Surrogate-model predictions for possibly hypothetical materials (not first-principles results)

Sr₂Mg₁₂Ge₇ in P1, no. 1 by ML-r2SCAN + spin-orbit coupling -> conduction spin splitting 0.3 meV
CsAgBaBr₄ in P1̄, no. 2 by ML-r2SCAN + spin-orbit coupling -> conduction spin splitting 0.0 meV
Mg₆GeO₈ in Fm3̄m, no. 225 by ML-r2SCAN + spin-orbit coupling -> conduction spin splitting 0.0 meV
B₆H₈Se₄ in P1̄, no. 2 by ML-r2SCAN + spin-orbit coupling -> conduction spin splitting 0.0 meV
Na2AuNpO6 in C2/m by ML-r2SCAN + spin-orbit coupling -> conduction spin splitting 0.0 meV
C₁₆H₁₁TlBr₄O₃ in P1̄, no. 2 by ML-r2SCAN + spin-orbit coupling -> conduction spin splitting 0.0 meV
CaYON in Pbcm, no. 57 by ML-r2SCAN + spin-orbit coupling -> conduction spin splitting 0.0 meV
NaLiI2 in I4/mcm by ML-r2SCAN + spin-orbit coupling -> conduction spin splitting 0.0 meV
Mg₃Zr₆ZnSi₂O₂₀ in R3, no. 146 by ML-r2SCAN + spin-orbit coupling -> conduction spin splitting 0.8 meV
Na₅LuW₄O₁₆ in P4/nmm, no. 129 by ML-r2SCAN + spin-orbit coupling -> conduction spin splitting 0.0 meV
NaPb₂I₅ in I4/mcm, no. 140 by ML-r2SCAN + spin-orbit coupling -> conduction spin splitting 0.0 meV
AgPt₂S₄ in P2/m, no. 10 by ML-r2SCAN + spin-orbit coupling -> conduction spin splitting 0.0 meV